# ML estimates (not calculations)

Q: What does ML-r²SCAN give for Tb2ScNi6Ga9 (P6/mmm) (remark: 4f levels left out)?
A: The estimated electronic band gap is 0.00 eV.